Predictions of a model fitted to DFT for real and hypothetical materials (not first-principles results).

[ML-DFT (r2SCAN)] BaMg2La2In2 intermetallic in R-3m, #166: ω_p = 1.79 eV